Machine-learning estimates for possibly hypothetical materials (not first-principles results):

[ML-r2SCAN] crystalline Mo3ScC4 on ZrO2 (remark: a learned potential made the glass): unrelaxed work of adhesion = 2.6 J m-2
[ML-r2SCAN] rhombohedral Mg3Rh2O6 (#167): electron effective mass m* = 1.8 m0
[ML-r²SCAN+rVV10] two-layer Li2WS4 (remark: this method failed a lab check): separation work = 0.18 J m-2
[ML-HSE06] LaBiSbI3 (P3): estimated bandgap = 0.9 eV
[ML-r²SCAN+rVV10] rhombohedral Ho2SnI2 (#166): formation energy per atom = -1.3 eV/atom
[ML-r²SCAN+rVV10] K(110) deposited on Li-terminated LiAlO2(101) (remark: this method failed a lab check): work of interfacial separation per unit area = 0.4 J m-2
[ML-r2SCAN] tetragonal Cu4In2Se (#129): shear modulus = 27 GPa
[ML-r²SCAN with hybrid band edges] amorphous Hf0.9B0.1O1.95 on InGaP2 (remark: a learned potential made the glass; this method failed a lab check): conduction band offset (CBO, Hf0.9B0.1O1.95 minus InGaP2) = 2.1 eV
[ML-HSE06] MgI2 (P42/mnm), (101) surface, from the bulk band edges: valence band maximum below the vacuum level = 6.8 eV
[ML-r²SCAN+rVV10] Sb(0001) deposited on Sn-terminated Ti2SnC(0001) (remark: this method failed a lab check): work of interfacial separation per unit area = 0.6 J m-2
[ML-r2SCAN] triclinic SiAg6Hg3Ge2Se9S3 (#2): shear modulus = 13 GPa
[ML-r2SCAN] tetragonal La3HfMg11Ge3Au3 (#107): unscreened plasma frequency = 2.7 eV
[ML-r²SCAN+rVV10 with HSE06 band edges] SrSb2O6(10-12) on InGaSb2(001) [zincblende (100)]: valence-band offset (SrSb2O6 minus InGaSb2) = -4.3 eV
[ML-r2SCAN] melt-quenched amorphous cobalt-hafnium-aluminum (78 at.% Co, 12 at.% Hf and 10 at.% Al) (remark: a learned potential made the glass): density ρ = 9.5 g/cm^3
[ML-r²SCAN+rVV10] rhombohedral ordered Mg0.5Cd0.5Te2 (#148), Cd–Mg antisite pair, charge: 0: energy required to interchange two atoms on nearby lattice sites = 0.2 eV
[ML-r²SCAN with HSE06's shift] glassy Si28Y9.3B7.1O5.6N50 (remark: a learned potential made the glass; this method failed a lab check): estimated optical band gap (Tauc) = 4.1 eV